Predictions of a model fitted to DFT for materials that may not exist:

tetragonal CaTc$_{2}$GeAsN [P4/nmm, No. 129]
functional: ML-r2SCAN meta-GGA
absorptive part ε$_{2}$ of the interband dielectric function averaged from 800 to 2500 nm: 23.4

CaBa3Sb4 [Pm-3m]
functional: ML-r2SCAN+rVV10
absorptive part ε$_{2}$ of the interband dielectric function averaged from 800 to 2500 nm: 6.4

cubic AlCrHg$_{16}$ [Fm$\bar{3}$m, No. 225]
functional: ML-r2SCAN meta-GGA
absorptive part ε$_{2}$ of the interband dielectric function averaged from 800 to 2500 nm: 55.0

tetragonal Ca$_{4}$Zn [I4$_{1}$/amd, No. 141]
functional: ML-r2SCAN meta-GGA
absorptive part ε$_{2}$ of the interband dielectric function averaged from 800 to 2500 nm: 28.2